Estimates for ideal, clean interfaces

Task: estimate the ML-predicted r²SCAN+rVV10 result for molybdenum digermanide (001) with an indium(110) overlayer.
Answer: work of separation 2.5 J/m^2

Task: estimate the ML-predicted r²SCAN+rVV10 result for NbGa3(001) with a TaMoN(001) overlayer.
Answer: work of separation 1.8 J/m^2

Task: estimate the ML-predicted r²SCAN+rVV10 result for platinum manganese (101) with a tetragonal yttrium disilicide (001) overlayer.
Answer: work of separation 3 J/m^2

Task: estimate the ML-predicted r²SCAN+rVV10 result for Ibam Ti6Ge5(011) on Cmcm YSi(010).
Answer: work of separation 2 J/m^2

Q: What does ML-predicted r²SCAN+rVV10 give for Rh(001) on TiSi(110) (FeB structure) (remark: this method has passed no lab check, and failed one on pairs that react)?
A: The work of separation is 4.8 J/m^2.

Q: What does ML-predicted r²SCAN+rVV10 give for platinum(100) with a hafnium dihydride (101) overlayer?
A: The work of separation is 4.9 J/m^2.

Task: estimate the ML-predicted r²SCAN+rVV10 result for the rock salt-structured sodium fluoride (001)–titanium(0001) interface (remark: this method failed a lab check: a work of adhesion's change between two substrates).
Answer: work of separation 0.6 J/m^2

Q: What does ML-predicted r²SCAN+rVV10 give for NdHg(100) with a Hf2Ge(101) overlayer?
A: The work of separation is 2.5 J/m^2.

Q: What does ML-predicted r²SCAN+rVV10 give for I4/mmm SrO2(001) on R-3m Bi2Se3(0001)?
A: The work of separation is 0.3 J/m^2.

Task: estimate the ML-predicted r²SCAN+rVV10 result for Ti8Se3(001) with a lithium(110) overlayer.
Answer: work of separation 1.6 J/m^2

Q: What does ML-predicted r²SCAN+rVV10 give for cuprous chromite (1-102) with a Mo3Ge(100) overlayer (remark: this method failed a lab check: work of separation)?
A: The work of separation is 1.9 J/m^2.

Q: What does ML-predicted r²SCAN+rVV10 give for VFeSb(110) with a cesium lead chloride (110) overlayer?
A: The work of separation is 1.1 J/m^2.